Estimates, from a fitted model

Each compound, then its ML-estimated average volume per atom [Å³]
Sn4P3Ni7: 14.62
NiSb3Br17: 34.0
Cd3RhN: 16.59
MgH8SeO8: 9.48
Er3Mn29Si4B10: 11.48
K5Eu3ReH18: 15.26
RbCaH6N3: 11.88
VFe9Ni2Te2S12: 17.01
NiH5Cl9F4: 18.55
FeC2TeS2Br5: 28.0
BIrNi: 10.49
Ca0.93Dy0.07Zr0.95Al0.05SiO5: 12.52
Al3Ba3Be3F4O9Rb: 13.48
Ba2Mn3(PO4)2(TeO3)2: 14.31
Sr3SmRu2O9: 13.56
SrAl2As2: 24.4
DyAsOsO: 16.40
NbBi2Se3Cl12F15: 21.9
Ni0.61Cu0.39Al2O4: 9.36
Yb2Mo3O12 (Pba2): 15.58
LiCr(MoS4)2: 19.73
Na2H5C6SClO5: 11.99
PPd (P4/mmm): 15.38
K2Pb3I8: 41.3
Mn3Sb2H26C6S6N8: 11.86
BSb2H4F16: 12.86
Ba3Ga3SiH3O11: 13.52
monoclinic PtAs2S6 (C2, #5): 20.7
Rb2PF6: 17.30
monoclinic KRb2Te3C3O9F9 (P21/c, #14): 15.76
H10CuCl5N4Se2: 13.70
MgPt: 15.41